Estimated by a model fitted to DFT

Task: estimate the ML-HSE06 result for the Ga_Si-Zn_Si pair in 4H-SiC.
Answer: fixed-charge binding energy for Ga_Si(0) + Zn_Si(0) → Ga_Si–Zn_Si(0) 0.28 eV

Task: estimate the ML-predicted HSE06 result for a nearest-neighbor pair of P replacing a Si atom and C on the Si site in c-Si.
Answer: binding energy of the complex formed via C_Si(0) + P_Si(+1) → C_Si–P_Si(+1) -0.57 eV

Q: What does surrogate HSE06 give for Li on Zr's site next to Y on Hf's site in Hf0.5Zr0.5O2 in hafnia's polar orthorhombic form, with Hf and Zr in alternate (001) planes?
A: The binding energy in the neutral charge state is 1.18 eV.